Estimates from a network trained on simulations for known or invented materials (not simulated directly).

When the (001) facet of InCuZrHf (No. 99) is calculated with an ML model of the study of adsorption in HSE06 (starting from r2SCAN+rVV10's structures), the HSE06 adsorption energy of S is -3.53 eV.